Machine-learning estimates, not calculations

{"formula": "c-Si", "case": "C on Si's site next to Ca on Si's site", "xc": "ML-HSE06", "energy gain upon C_Si(0) + Ca_Si(+1) → C_Si–Ca_Si(+1) [eV]": 1.13}
{"formula": "zinc-blende InP", "sg": "F-43m", "case": "substitutional Y on the In site next to Zn at a site normally held by In", "xc": "surrogate HSE06", "binding energy with the Fermi level at mid-gap [eV]": 0.02}
{"formula": "TiC", "case": "F_C + V_C complex, rock-salt", "xc": "ML-r2SCAN", "kinetic barrier to long-range diffusion [eV]": 3.34}
{"formula": "wurtzite AlN", "sg": "P63mc", "case": "Hf on Al's site next to Re on Al's site", "xc": "ML-HSE06", "binding energy evaluated at the conduction band's bottom [eV]": 1.16}
{"formula": "hexagonal BN", "case": "P substituting for N directly beside substitutional K on the B site", "xc": "surrogate HSE06", "complex binding energy for total charge +3 [eV]": 3.86}
{"formula": "rutile GeO2", "sg": "P42/mnm", "case": "interstitial N next to interstitial vanadium (V, which isn't a vacancy)", "xc": "estimated DFT-HSE06", "remark": "shallow levels aren't counted", "(3+/4+) thermodynamic transition level above the valence band edge [eV]": 0.47}
{"formula": "β-Ga2O3", "case": "one Ba atom in place of a host Ga atom immediately neighbouring interstitial H", "xc": "ML-HSE06", "association energy for Ba_Ga(-1) + H_i(+1) → Ba_Ga–H_i(0) [eV]": 0.84}
{"formula": "monoclinic HfO2", "sg": "P21/c", "case": "N_O-Co_i complex", "xc": "ML-estimated HSE06", "binding energy of the pair in charge state +8 [eV]": -2.35}
{"formula": "crystalline InGaZnO4, with Ga and Zn ordered in rows", "case": "first-neighbour pair formed by substitutional Ga on the O site and Na on the Zn sublattice", "xc": "ML-predicted HSE06", "charge-neutral pair binding energy [eV]": 2.76}
{"formula": "bixbyite In2O3", "case": "N occupying one O site and a single Se atom replacing O on neighbouring sites", "xc": "estimated HSE06", "neutral-state association energy [eV]": 0.32}
{"formula": "C", "sg": "Fd-3m", "case": "Ag_C-V_C pair [+1], diamond-cubic", "xc": "estimated r2SCAN", "activation energy for migration [eV]": 8.52}
{"formula": "HfZrO4", "sg": "Pc", "case": "first-neighbour pair formed by one Sb atom in place of a host Zr atom and Sr occupying one Zr site, an ordered alloy", "xc": "ML-HSE06", "binding energy (positive if they attract) (between neutral defects) [eV]": 3.29}